A fitted model's guesses for materials that may not exist (not calculations).

ML-r2SCAN run on Ca₃ScGaSb₄ (Cmc2₁, orthorhombic) finished: enthalpy of formation = -0.99 eV atom⁻¹
ML-r²SCAN+rVV10 with HSE06 band edges run on tetragonal CuAlS₂(101)/tetragonal CuInSe₂(103) heterojunction finished: VBO (film relative to the substrate) = -0.60 eV
ML-HSE06 + SOC run on interface of In₀.₁₂₅Ga₀.₈₇₅As₀.₁₂₅Sb₀.₈₇₅ with In₀.₁₈₇₅Al₀.₆₂₅Ga₀.₁₈₇₅As₀.₁₈₇₅Sb₀.₈₁₂₅, strained to In₀.₁₂₅Ga₀.₈₇₅Sb (001) (remark: this method failed a lab check) finished: CBO (second layer relative to the first layer) = 0.60 eV
ML-r²SCAN+rVV10 with HSE06 band edges run on I-42d ZnGeAs2(110) on R-3c LaAlO3(11-20) finished: VBO (film relative to the substrate) = 3.89 eV